# A fitted model's guesses for materials that may not exist (not first-principles results)

| formula | symmetry | theory | intraband plasma frequency [eV] |
|---|---|---|---|
| BaCaNi2C2 | Amm2 | ML-r²SCAN | 2.76 |
| Mn2Zn6Ga | Fmmm | ML-r²SCAN | 4.92 |
| La3ScAl8 | P3m1 | ML-r²SCAN | 3.19 |
| Nb2Ni3Ge2 | Cmmm | ML-r²SCAN | 3.38 |
| Sr3Zn3Cd | C2/m | ML-r²SCAN | 3.02 |
| Ga3GeO6 | Cmc21 | ML-r²SCAN | 2.67 |
| CaNi3Pd3Au2 | C2/m | ML-r²SCAN | 3.63 |
| Sc2CuAg6 | C2/m | ML-r²SCAN | 3.92 |
| Zr3Si2S | Pmmn | ML-r²SCAN | 3.48 |
| Al2Cu13Si2Pt | Pm | ML-r²SCAN | 5.41 |
| Co3Ni | P63/mmc | ML-r²SCAN | 6.42 |
| LaPd3In2 | C2/m | ML-r²SCAN | 3.21 |
| CuIrS3 | P21/m | ML-r2SCAN+rVV10 | 1.73 |
| P12PdW3S | Pbam | ML-r²SCAN | 1.54 |
| Cu2Se3 | C2 | ML-r2SCAN+rVV10 | 2.37 |
| Ca2ZnP | Amm2 | ML-r2SCAN+rVV10 | 2.65 |
| Au8Cu | I4/mmm | ML-r²SCAN | 7.92 |
| MnCoGe4 | I4/mcm | ML-r²SCAN | 2.41 |
| MgFe2Ag10Ru | P4/mmm | ML-r²SCAN | 4.46 |
| SrCaCo4As2P4 | P63/mmc | ML-r²SCAN | 3.57 |
| Sr2Zn2Ag | Immm | ML-r²SCAN | 4.45 |
| Ca7Zn2Zr2 | Immm | ML-r²SCAN | 1.85 |
| RhPd2CuBi2 | Pmc21 | ML-r²SCAN | 3.63 |
| Ba3Cu4Zn2 | C2/m | ML-r²SCAN | 3.60 |